Learned estimates of DFT results for real and hypothetical materials (not calculations).

Formula	Symmetry	Functional	Remark	Result
melt-quenched amorphous Hf–Ti–O (26 at.% Hf, 7.3 at.% Ti and 66.7 at.% O)	-	ML-r2SCAN+rVV10	a learned potential made the glass	E 146 GPa
pentamagnesium digallide in contact with 3C-SiC (001)	-	ML-r2SCAN meta-GGA	-	areal energy density of the interface 1.8 J/m2
melt-quenched amorphous Si–Mg–Ti–O (21.5 at.% Si, 13.2 at.% Mg, 3 at.% Ti and 62.3 at.% O)	-	an ML model of a learned potential	-	ρ 2.5 g/cm³
Ag$_4$TePdO$_3$F$_8$	R3	ML-r2SCAN meta-GGA	without LO-TO splitting	ω$_{max}$(Γ) 752 1/cm
Nb$_2$Y$_2$C$_3$ (131)	C2/m	ML-RPBE	-	RPBE-calculated oxygen adsorption energy ΔE_O* -2.7 eV
PbSn$_{0.5}$Ti$_{0.5}$O$_3$/SrHf$_{0.75}$Ti$_{0.25}$O$_3$ heterojunction, coherently strained to (001)-oriented La$_{0.5}$Bi$_{0.5}$LuO$_3$	-	an ML model of a dielectric-dependent hybrid with spin–orbit coupling	this method failed a lab check	E$_v$(PbSn$_{0.5}$Ti$_{0.5}$O$_3$) - E$_v$(SrHf$_{0.75}$Ti$_{0.25}$O$_3$) 0.9 eV
Ga3Al8	C2/m	ML-r2SCAN meta-GGA	-	predicted band gap 0.0 eV
Sn3SeS2	C2/c	ML-HSE06 hybrid DFT	-	predicted band gap 0.1 eV
Ir$_6$Co$_5$Fe (10$\bar{3}$)	P2/m	ML-RPBE	-	RPBE-calculated sulfur adsorption energy ΔE_S* -1.8 eV
melt-quenched amorphous Hf–Al–O–N (25 at.% Hf, 16 at.% Al, 29.5 at.% O and 29.5 at.% N)	-	ML-r2SCAN+rVV10	a learned potential made the glass	formation energy E$_f$ -2.5 eV atom⁻¹
Y$_{17}$Tc$_{21}$Ge$_4$Pd$_7$Ru$_7$	Cmmm	ML-r2SCAN meta-GGA	-	G-modulus 61 GPa
Ga$_3$Ti$_4$Hf$_2$C$_3$	C2/c	ML-r2SCAN meta-GGA	-	bulk modulus B$_0$ 153 GPa